These calculated values have been blurred a little, so none is exact.

If you need the binding energy (positive if they attract) (O_N(+1) + v_B(-3) → O_N–v_B(-2)) for O on N's site next to a vacancy of B in h-BN (P63/mmc) (remark: v_B(-3) may not be converged; v_B can rearrange into a lower defect), approximate PBE0 gives about 5.5 eV.
System: the Mo Σ3(112) grain boundary with O substituted at the loose site (2× supercell); functional: approximate r2SCAN (Ansatz, on a learned potential's structure, grain ang: 15, mesh ang: 48, relaxed ang: 10); segregation energy per defect: -0.13 eV.
The approximate r2SCAN segregation energy (from the interior of Ge) for Se substituting for Ge or Si at the interface of Ge grown on Si0.25Ge0.75(001) (1.59×10¹⁴ per cm²) (remark: the alloy is an ordered stand-in) is -0.1 eV.
The short answer is that the approximate HSE06 energy relative to the main interface site (in place of Ge, in the second atomic layer of Si0.5Ge0.5) for As in place of Ge or Si at the interface of Si0.5Ge0.5 on Ge(001) (1.55×10¹⁴ per cm²) (remark: the alloy is an ordered stand-in) is -0.02 eV.
Density functional theory with approximate r2SCAN+rVV10 with HSE06 band edges puts the hole barrier from the lower sheet into the upper for 1L-PtSe2/1L-In2Se3-tet (remark: this method failed a lab check: barrier for holes) at 0.44 eV.
When beryllium diffusing interstitially in rhombohedral LiTaO3 (q=+2) is treated with approximate HSE06, the migration barrier (within the (0 0 1) plane) is 0.86 eV.
If approximate HSE06+SOC is used for the interface of In0.1875Al0.625Ga0.1875P with Al0.125Ga0.875As0.25P0.75 on GaP(001), the resulting electron barrier from the first layer into the second is about 0.5 eV.
